Calculated results with some random noise added

| Formula | Space group | Case | Theory | Remark | Result |
|---|---|---|---|---|---|
| h-BN | P63/mmc | O replacing a N atom | approximate HSE06 | - | +1/0 ionization level above the VBM 4.37 eV |
| wurtzite GaN | - | single Ga vacancy as a nearest neighbour of C occupying one N site | approximate HSE06 | C_N–v_Ga(+2) can rearrange into a lower defect; C_N–v_Ga(0) can rearrange into a lower defect; C_N–v_Ga can rearrange into a lower defect | energy of the +2/0 transition above the valence band top 1.71 eV |